Rough figures, taken from calculations and perturbed at random

Crystal; Space group; Case; Functional; Remark; Result
HfO2; Pca21; interstitial H next to interstitial O; approximate DFT-HSE06; -; binding energy (positive if they attract) (between neutral defects) 2.65 eV
monoclinic ZrO2; P21/c; N on O's site next to Ta on Zr's site; approximate DFT-HSE06; -; binding energy (positive if they attract) (N_O(+4) + Ta_Zr(+1) → N_O–Ta_Zr(+5)) -0.76 eV
theta-aluminum(III) oxide; -; (Hf_Al–N_O) defect complex; approximate DFT-HSE06; the host may rearrange around Hf_Al–N_O(+3); transition level below conduction band (+3/+2) 6.83 eV
4H-carborundum; -; (B_C–Be_Si) defect complex; approximate DFT-HSE06; B_C–Be_Si can rearrange into a lower defect; binding energy (positive if they attract) (Fermi level at the conduction band's bottom) -1.55 eV